Neural-network predictions for possibly hypothetical materials (not simulated directly).

1. Co2BIrPt2 in R-3: ML-r2SCAN volume-normalised absorption cross-section of a small spherical particle in water over 400–700 nm 14 μm²/μm³
2. Zr2TaCoNiW in F-43m: ML-r2SCAN volume-normalised absorption cross-section of a small spherical particle in water over 400–700 nm 12 μm²/μm³